PdN2Se (P-6m2, no. 187)
functional: ML-r2SCAN+rVV10
universal anisotropic index: 13

Ga4Bi3SbO12 (P4/ncc, no. 130)
functional: ML-r2SCAN
vt: 2.7 km/s